Estimates for ideal, clean interfaces

{"formula": "I4/mcm Ta5Si3(110) on P63/m Ti3Se4(10-10)", "xc": "ML-estimated r2SCAN+rVV10", "work of separation [J/m²]": 2.23}